ML-r2SCAN predicts that the (11-1) surface of Tl4O(CO3) in Cm (from the bulk band edges) has an ionization energy of 4.92 eV. ML-r2SCAN gives the (001) surface plane of orthorhombic Na$_2$CsBO$_3$ in Pmmn (from the bulk band edges) an ionization energy of 2.49 eV. ML-r²SCAN+rVV10 gives the (100) surface of BaVO3Cl in Pnma (from the bulk band edges) an ionization energy of 6.32 eV. ML-HSE06 gives the (101) surface plane of tetragonal Ba$_2$TeCl$_2$ in I4/mmm (from the bulk band edges) an ionization energy of 5.30 eV. ML-r²SCAN+rVV10 predicts that the (101) surface plane of orthorhombic Ga$_3$ZnGeP$_5$ in C222$_1$ (from the bulk band edges) has an ionization energy of 5.41 eV. ML-r²SCAN+rVV10 predicts that the (001) surface of FeGeO3 in Pmma (from the bulk band edges) has an ionization energy of 5.17 eV. ML-HSE06 gives the (11$\bar{2}$0) surface plane of rhombohedral Ba$_4$CO$_6$ in R$\bar{3}$c (from the bulk band edges) an ionization energy of 3.91 eV. ML-HSE06 predicts that the (112) surface of ZnTiF6 in Cmme (from the bulk band edges) has an ionization energy of 11.21 eV. ML-r2SCAN gives the (100) surface plane of monoclinic U$_3$CaSO$_{13}$ in C2 (from the bulk band edges) an ionization energy of 7.57 eV. ML-HSE06 predicts that the (110) surface plane of orthorhombic SnMgNdAcO$_6$ in Immm (from the bulk band edges) (remark: 4f levels left out) has an ionization energy of 6.22 eV. ML-HSE06 gives the (104) surface of Tl2ZnCl4 in I4/mmm (from the bulk band edges) an ionization energy of 7.02 eV. ML-r²SCAN+rVV10 gives the (010) surface plane of orthorhombic dicesium disulfide in Pbam (from the bulk band edges) an ionization energy of 3.07 eV.